Properties predicted by machine learning for possibly hypothetical materials:

ML-r²SCAN+rVV10 and r²SCAN run on BaCaAg2P2 in P-3m1, #164 finished: total IR intensity = 2805 km/mol
ML-r2SCAN run on Ho4Sn3O12 in P-1, #2 finished: total IR intensity = 14303 km/mol
ML-r²SCAN+rVV10 and r²SCAN run on Nd4Ga2SiSbS10 in P-1 finished: total IR intensity = 7624 km/mol
ML-r2SCAN run on ScNO2(TeO3)2 in P21/c finished: total IR intensity = 10622 km/mol
ML-r²SCAN+rVV10 and r²SCAN run on C6H15ClN3NaO3 in P31c, #159 finished: total IR intensity = 9803 km/mol
ML-r²SCAN+U and HSE06 run on SrCr(TaO4)2 in C2/m, #12 finished: total IR intensity = 17357 km/mol
ML-r2SCAN run on InGa2Cu3Se3S3 in P-1, #2 finished: total IR intensity = 2405 km/mol
ML-r2SCAN run on Mg3HgS4 in P-43m, #215 finished: total IR intensity = 2845 km/mol